Estimated by a model fitted to DFT

crystal; space group; system; functional; result
GaN; -; (Hf(Ga)–Zn(Ga)) defect complex; ML-estimated HSE06; association energy (neutral pair from neutral constituents, positive = bound) 3.43 eV
α-Al2O3; R-3c, rhombohedral; (F(O)–Sc(Al)) defect complex; ML-HSE06; association energy (F(O)⁻ + Sc(Al)²⁻ → (F(O)–Sc(Al))³⁻, positive = bound) 2.08 eV
alpha-quartz GeO2; P3121; Cd on Ge's site next to Se on O's site; ML-HSE06; association energy (neutral pair from neutral constituents, positive = bound) 2.85 eV
CdTe; -; (Li(Cd)–K(i)) defect complex; ML-HSE06; association energy (p-type limit, EF = Ev, positive = bound) 0.46 eV
zinc-blende GaAs; F-43m; Si on As's site next to interstitial Cu; ML-HSE06; association energy (Si(As)⁻ + Cu(i)⁺ → (Si(As)–Cu(i))⁰, positive = bound) 0.55 eV
hafnon (HfSiO4); -; (Ga(Si)–Na(Hf)) defect complex; ML-HSE06; association energy (Ga(Si)⁺ + Na(Hf)⁺ → (Ga(Si)–Na(Hf))²⁺, positive = bound) 0.37 eV
bixbyite In2O3; Ia-3; Ag on In's site next to Ta on In's site; ML-predicted HSE06; association energy (Ag(In)⁰ + Ta(In)²⁺ → (Ag(In)–Ta(In))²⁺, positive = bound) 0.39 eV
hexagonal BN; -; (V(B)–Cu(i)) defect complex; ML-predicted HSE06; association energy (neutral pair from neutral constituents, positive = bound) 6.87 eV
4H-SiC; -; pair made of phosphorus on the silicon site and vanadium on the carbon site; ML-predicted HSE06; association energy (neutral pair from neutral constituents, positive = bound) 1.97 eV
monoclinic HfO2; P21/c; W on Hf's site next to interstitial Cu; surrogate HSE06; association energy (W(Hf)⁰ + Cu(i)⁻ → (W(Hf)–Cu(i))⁻, positive = bound) 0.8 eV
hexagonal La2O3; -; (Mo(La)–V(La)) defect complex; ML-HSE06; association energy (Mo(La)³⁺ + V(La)³⁻ → (Mo(La)–V(La))⁰, positive = bound) 1.64 eV
rhombohedral LaAlO3; R-3c, rhombohedral; (C(O)–Ti(Al)) defect complex; ML-predicted HSE06; association energy (C(O)⁴⁺ + Ti(Al)⁺ → (C(O)–Ti(Al))⁵⁺, positive = bound) -0.46 eV
HfZrO4; Pc, monoclinic; (Na(Hf)–Si(O)) defect complex, ordered alloy structure; ML-estimated HSE06; association energy (Na(Hf)³⁻ + Si(O)²⁺ → (Na(Hf)–Si(O))⁻, positive = bound) 2.19 eV
fluorite CaF2; -; (Y(Ca)–V(Ca)) defect complex; estimated HSE06; association energy (neutral pair from neutral constituents, positive = bound) 7.83 eV
monoclinic ZrO2; P21/c, monoclinic; (K(Zr)–Cl(i)) defect complex; ML-HSE06; association energy (neutral pair from neutral constituents, positive = bound) 2.58 eV
α-quartz SiO2; -; (Be(Si)–S(O)) defect complex; ML-HSE06; association energy (EF = Ev + Eg/2, positive = bound) 1.55 eV